# Values estimated by a neural network for known or invented materials (not first-principles results)

Tl2SnC4O13 in #2 was studied in ML-DFT-r2SCAN, where its longitudinal sound velocity vL equals 4.2 km s⁻¹. Within ML-DFT-r2SCAN, ScMn2B6 in #71 is found to have a longitudinal sound velocity vL of 9.6 km s⁻¹. Within ML-DFT-r2SCAN, Ba2CaSi6 in #191 is found to have a longitudinal sound velocity vL of 4.5 km s⁻¹. PdRhIrCo in P4mm was studied in ML-DFT-r2SCAN, where its longitudinal sound velocity vL equals 5.3 km s⁻¹.